Estimates from a network trained on simulations for real and hypothetical materials (not calculations)

When In₆SbTe₂Se₃ (C2/m, No. 12) is calculated with ML-r²SCAN+rVV10, the optical reflectivity R at 650 nm is 43.6 %.

When Sc₂GeSe (R3̄m, No. 166) is calculated with ML-r2SCAN meta-GGA, the optical reflectivity R at 550 nm is 40.8 %.